Machine-learning estimates, not calculations

baddeleyite-type HfO2, one F atom in place of a host O atom paired with Nb on the Hf sublattice at nearest-neighbour distance
functional: ML-estimated HSE06
binding energy (positive if they attract) (Fermi level at the conduction band's bottom): 0.27 eV

h-BN, Be atom occupying a B site paired with a Mo atom occupying a B site
functional: estimated HSE06
binding energy of the neutral pair: 3.89 eV

alpha-quartz SiO2 (P3221), nearest-neighbor pair of a F_O substitution and a Cd atom occupying a Si site
functional: ML-estimated HSE06
pair binding energy for a Fermi level at mid-gap: 4.02 eV

ZrSiO4 (I41/amd), Si atom at an interstitial site beside a Ca atom occupying a Zr site
functional: ML-HSE06
energy gain upon Ca_Zr(-2) + Si_i(+4) → Ca_Zr–Si_i(+2): 3.75 eV

hafnon (HfSiO4), C on Si's site next to P on Si's site
functional: ML-HSE06
binding energy of the -1 complex: 0.83 eV

wurtzite AlN, nearest-neighbour configuration of Fe substituting for Al and the P_Al substitutional defect
functional: surrogate HSE06
energy lowering upon pairing, Fe_Al(-1) + P_Al(-2) → Fe_Al–P_Al(-3): -0.13 eV

wurtzite GaN, nearest-neighbor pair of a Li_i interstitial and a V_Ga vacancy
functional: ML-estimated HSE06
binding energy associated with v_Ga(0) + Li_i(+1) → v_Ga–Li_i(+1): 1.09 eV

wurtzite ZnO, B atom occupying a Zn site next to N replacing an O atom
functional: ML-HSE06
Fermi-level-dependent binding energy at the valence band's top: 0.2 eV

m-ZrO2, Cu on Zr's site next to interstitial F
functional: ML-estimated HSE06
equilibrium binding energy at mid-gap: 0.29 eV

4H-SiC, single H interstitial and S substituting for Si on neighbouring sites
functional: ML-predicted HSE06
complex binding energy for total charge +3: -0.74 eV

rock-salt MgO, iodine substituting for oxygen beside a B_Mg substitution
functional: ML-HSE06
energy released by the reaction B_Mg(0) + I_O(-1) → B_Mg–I_O(-1): 3.17 eV

θ-Al2O3 (C2/m), Cl on the O sublattice with Mo on the Al sublattice as its nearest neighbour
functional: ML-predicted HSE06
E_B (neutral): 2.04 eV

zinc-blende InP, extra, interstitial O atom beside a F interstitial
functional: ML-predicted HSE06
binding energy (positive if they attract) (between neutral defects): 0.44 eV

zinc-blende SiGe, complex of a N interstitial and a Ni_i interstitial, an ordered alloy
functional: estimated HSE06
binding energy associated with N_i(+1) + Ni_i(0) → N_i–Ni_i(+1): 0.64 eV

diamond cubic Si (Fd-3m), Cu at an interstitial site with an extra Si atom between lattice sites as its nearest neighbour
functional: estimated HSE06
fixed-charge binding energy (q = -1): 1.59 eV

wurtzite BeO (P63mc), nearest-neighbour pair of the Zn-on-Be substitution and the N-on-O substitution
functional: ML-predicted HSE06
equilibrium binding energy at mid-gap: 0.27 eV